Output of a DFT surrogate for possibly hypothetical materials.

Calculations on Rb3LaAc2S6 (C2/m) with ML-r2SCAN+rVV10 yield a hole effective mass of 2.05 m₀.
With ML-r²SCAN, we obtain for YAl(PO4)2 (P-3) a hole effective mass of 2.91 m₀.